Estimates for ideal, clean interfaces

| Crystal | Theory | Interface separation energy [J/m²] |
|---|---|---|
| LiGa(110) grown on Mo3Si(110) | ML-r2SCAN+rVV10 | 3.17 |